# Machine-learning estimates for materials that may not exist (not simulated directly)

ML-DFT-r2SCAN predicts that Ca4As2O (space group I4/mmm) has a ΔEf of -1.94 eV per atom.